A fitted model's guesses (not first-principles results)

## amorphous (Ta2O5)0.569(B2O3)0.155(SnO2)0.276
ML-r2SCAN+rVV10 results
remark: a learned potential made the glass
density: 6.66 g/cm³

## Ba2Ga3Ge in P-6m2, (10-12) surface
ML-r2SCAN+rVV10 results
surface energy: 0.83 J/m2

## Re(0001)/4H-structured SiC(10−10)
ML-r2SCAN+rVV10 results
remark: this method failed a lab check
work of separation: 3.71 J/m²

## In2AsP(001) contacted by YCu5
ML-r²SCAN results
interface energy: -0.08 J/m²